Rough figures, taken from calculations and perturbed at random

## rutile GeO2 [P42/mnm], Ga on the Ge sublattice adjacent to substitutional Ga on the Ge site
approximate HSE06 results
complex binding energy for total charge -1: 0.28 eV

## zinc-blende GaAs, S_As-V_As pair
approximate HSE06 results
remark: the host may rearrange around S_As–v_As(0); S_As–v_As can rearrange into a lower defect; v_As can rearrange into a lower defect
binding energy in the neutral charge state: 1.23 eV

## 4H-SiC, complex of boron at a carbon site and substitutional oxygen on the carbon sublattice
approximate HSE06 results
energy lowering upon pairing, B_C(-1) + O_C(+1) → B_C–O_C(0): 0.86 eV

## wurtzite GaN [P63mc], single Ga vacancy next to substitutional C on the N site
approximate HSE06 results
remark: C_N–v_Ga(0) can rearrange into a lower defect; C_N–v_Ga can rearrange into a lower defect
binding energy, neutral complex from neutral partners: 2.86 eV